Approximate values: calculated results with some random noise added.

Based on approximate DFT-HSE06, the migration barrier (within the (0 0 1) plane) for S_i migration in 4H-SiC (+2 charge state, unpaired electrons: 2) (remark: The search reached its limit of time before it had tried every likely hop, so a lower path is likelier than usual; In r2SCAN, with 0 unpaired electrons, a form that isn't compact lies up to 1.0 eV below the one that the barrier counts from; In r2SCAN, in the spin of this record, a form with the displaced host atom further from the guest, or the host further rearranged, lies up to 0.4 eV below the lowest compact form; If the spin changes on the way, to 0 unpaired electrons, the barrier in r2SCAN could be as low as 2.37 eV; If the spin changes on the way, to 0 unpaired electrons, the barrier in HSE06 could be as low as 2.30 eV) is estimated at 2.8 eV.
For Zr migration by the vacancy mechanism in Ga2O3 (C2/m, β-phase, on Ga's site, paired with a vacancy of Ga, charge -2) (remark: r2SCAN's barrier changed by -0.36 eV from the smaller supercell to the larger, so it may not be converged in the cell's size), the upper bound on the migration barrier (in all three dimensions) expected from approximate DFT-r2SCAN is 3.5 eV.
At the approximate DFT-HSE06 level, the migration barrier (in all three dimensions) for Mg_i migration in bixbyite Y2O3 (+2 charge state) is 0.9 eV.
Using approximate r2SCAN+rVV10 with HSE06 band edges, we find that the conduction offset (film less substrate) for a film of cubic Li2AgSb (110) on rhombohedral CuRhO2 (10-14) is about -0.16 eV.
For the Ru(H) alloy at 850 K, the approximate DFT-r2SCAN segregation energy at the deepest site is about -0.3 eV.
Applied to Ge_i migration in wurtzite ZnO (+2 charge state) (remark: In r2SCAN a form with the displaced host atom further from the guest, or the host further rearranged, lies up to 0.3 eV below the lowest compact form), approximate DFT-r2SCAN gives the migration barrier (within the (0 0 1) plane) as about 1.0 eV.
What does approximate DFT-r2SCAN give for the transition level above valence band (0/-1) of the complex formed by a Zr dopant on a Ga site and an O monovacancy in beta-Ga2O3 (C2/m) (remark: at or just beyond a band edge in HSE06)? 3.58 eV.
The short answer is that the approximate PBE0 transition level above valence band (+3/+2) for the complex formed by a N dopant on an O site and a Sr dopant on a Hf site in HfO2 (Pca21) (remark: the host may rearrange around N_O–Sr_Hf(+3)) is about 1.6 eV.
Property: electron barrier from the lower sheet into the upper; system: monolayer SnSe2 stacked on monolayer BiTeCl; approximate r2SCAN+rVV10 with HSE06 band edges value: 0.52 eV.
For the complex formed by a C dopant on a Si site and a P dopant on a Si site in beta-Si3N4, the binding energy (positive if they attract) (between neutral defects) expected from approximate DFT-HSE06 is about 2.0 eV.
System: the complex formed by a B dopant on a Mg site and a Li dopant on a Mg site in rock-salt MgO; functional: approximate DFT-HSE06; binding energy (positive if they attract) (between neutral defects): about 6.27 eV.
Approximate DFT-r2SCAN | P incorporated on the As sublattice at the Al0.5Ga0.5As-on-GaAs(001) interface (0.78·10¹⁴ at./cm²) | segregation energy (from the interior of GaAs) | -0.07 eV
Density functional theory with approximate r2SCAN+rVV10 with HSE06 band edges puts the valence offset (film less substrate) for a film of tetragonal AlInAs2 (112) [zincblende (110)] on rhombohedral Ga7Te10 (01-12) at -0.3 eV.
Note that the approximate PBE0 transition level above valence band (-3/-4) for a Si monovacancy in sinoite (Si2N2O) (remark: v_Si(-3) may not be converged; v_Si(-4) may not be converged; v_Si can rearrange into a lower defect) is 5.30 eV.
With exchange and correlation described by approximate DFT-HSE06, the segregation energy (from the interior of Si0.5Ge0.5) for interstitial Na at the Si0.5Ge0.5/Si(111) interface (1.95·10¹⁴ at./cm²) (remark: the alloy is an ordered stand-in) is about 0.00 eV.
For the segregation energy per defect of a Σ3(112) Ir bicrystal with B inserted at grain-boundary interstitial site 1 (2× supercell), approximate DFT-r2SCAN yields about -1.55 eV.
